orthorhombic Mg₃Zn₃CoSi₆Pd₁₁ (Pmmm, orthorhombic) by ML-r2SCAN meta-GGA -> daylight through a 10 nm film 29.4 %
rhombohedral Mg₂Sc₂Ir₃ (R-3m, rhombohedral) by ML-r2SCAN meta-GGA -> daylight through a 10 nm film 28.3 %
cubic Ti₇GaC₂ (Fm-3m, cubic) by ML-r2SCAN meta-GGA -> daylight through a 10 nm film 24.8 %
cubic ZnPd (Pm-3m, cubic) by ML-r2SCAN meta-GGA -> daylight through a 10 nm film 41.0 %
tetragonal Sc₄SnP (P4/mmm, tetragonal) by ML-r2SCAN meta-GGA -> daylight through a 10 nm film 31.7 %
orthorhombic BaYZn₃CuSn₁₀ (Fmmm, orthorhombic) by ML-r2SCAN meta-GGA -> daylight through a 10 nm film 15.9 %
tetragonal La₄Mn₃Sb₈ (I-42m, tetragonal) by ML-r²SCAN+rVV10 -> daylight through a 10 nm film 32.5 %
Sn2GaIr (P21/m) by ML-r2SCAN meta-GGA -> daylight through a 10 nm film 17.9 %
tetragonal Y₂Rh₄GaGe₃ (P-4m2, tetragonal) by ML-r2SCAN meta-GGA -> daylight through a 10 nm film 31.3 %
tetragonal IrCo₃ (I4/mmm, tetragonal) by ML-r2SCAN meta-GGA -> daylight through a 10 nm film 15.3 %
hexagonal AlAgGa (P-6m2, hexagonal) by ML-r2SCAN meta-GGA -> daylight through a 10 nm film 11.7 %
LaNiS (P63/mmc) by ML-r2SCAN meta-GGA -> daylight through a 10 nm film 38.6 %
orthorhombic V₁₂AuAl₃ (P222₁, orthorhombic) by ML-r2SCAN meta-GGA -> daylight through a 10 nm film 16.8 %
Y2Nb2OsRu (R-3m) by ML-r2SCAN meta-GGA -> daylight through a 10 nm film 16.5 %
hexagonal Mg₆Ti₂Cu₃Ru₄ (P6₃/mmc, hexagonal) by ML-r2SCAN meta-GGA -> daylight through a 10 nm film 20.3 %
trigonal Ag₃Zn₄Ga₂ (P3m1, trigonal) by ML-r2SCAN meta-GGA -> daylight through a 10 nm film 15.4 %
monoclinic Ti₅MoC₅ (C2/m, monoclinic) by ML-r2SCAN meta-GGA -> daylight through a 10 nm film 26.3 %
ScNbB2 (Cm) by ML-r2SCAN meta-GGA -> daylight through a 10 nm film 27.2 %
monoclinic Sc₂PtAu₂ (C2/m, monoclinic) by ML-r2SCAN meta-GGA -> daylight through a 10 nm film 33.2 %
AcPtSi (P21/c) by ML-r2SCAN meta-GGA -> daylight through a 10 nm film 31.9 %
tetragonal MgRh₂Ge (P4/mmm, tetragonal) by ML-r2SCAN meta-GGA -> daylight through a 10 nm film 25.5 %
Sr4Re2GaAl (R-3m) by ML-r2SCAN meta-GGA -> daylight through a 10 nm film 37.0 %
Cu2Pd3Se8 (C2/m) by ML-r2SCAN meta-GGA -> daylight through a 10 nm film 24.3 %
HoCoGa5 (P4/mmm) by ML-r2SCAN meta-GGA -> daylight through a 10 nm film 16.7 %